{"compound": "Na2MgHf2O6", "space_group": "C2/m", "method": "ML-HSE06", "estimated band gap [eV]": 6.22}
{"compound": "triclinic K2 Ni1 O10 Si4", "space_group": "P-1", "method": "ML-HSE06", "estimated band gap [eV]": 5.04}
{"compound": "Th2ZrN4", "space_group": "Cmce", "method": "ML-HSE06", "estimated band gap [eV]": 1.12}
{"compound": "KZr2N3", "space_group": "R3m", "method": "ML-HSE06", "estimated band gap [eV]": 2.50}
{"compound": "monoclinic Al2 Ca1 O6 Ta2", "space_group": "C2/m", "method": "ML-HSE06", "estimated band gap [eV]": 1.49}
{"compound": "tetragonal Be7 Hf7 N29 Zr16", "space_group": "I4mm", "method": "ML-HSE06", "estimated band gap [eV]": 0.00}
{"compound": "K4MgZnSn2", "space_group": "C2/m", "method": "ML-HSE06", "estimated band gap [eV]": 0.48}
{"compound": "trigonal Ba4 Ce2 Cl16 Co1", "space_group": "P-3", "method": "ML-HSE06", "estimated band gap [eV]": 3.04}
{"compound": "monoclinic Cu6 Ir4 Mn1 Si1 Sr2", "space_group": "Pm", "method": "ML-HSE06", "estimated band gap [eV]": 0.00}
{"compound": "monoclinic Ge3 S4 Sr1", "space_group": "Pm", "method": "ML-HSE06", "estimated band gap [eV]": 1.35}
{"compound": "triclinic Eu1 Fe2 Rb3 Se6", "space_group": "P1", "method": "ML-HSE06", "estimated band gap [eV]": 0.91}
{"compound": "CaIn2P2", "space_group": "P63/mmc", "method": "ML-G0W0 with spin-orbit coupling", "estimated band gap [eV]": 1.22}
{"compound": "rhombohedral As4 Se1 Y5", "space_group": "R32", "method": "ML-HSE06", "estimated band gap [eV]": 0.00}
{"compound": "Rb3GaP2", "space_group": "C2/c", "method": "ML-HSE06+D3", "estimated band gap [eV]": 1.71}
{"compound": "triclinic As1 Li1 O6 Pu1", "space_group": "P-1", "method": "ML-HSE06", "estimated band gap [eV]": 3.47}
{"compound": "rhombohedral Hg1 S1 Se3 Zn3", "space_group": "R3m", "method": "ML-HSE06", "estimated band gap [eV]": 1.66}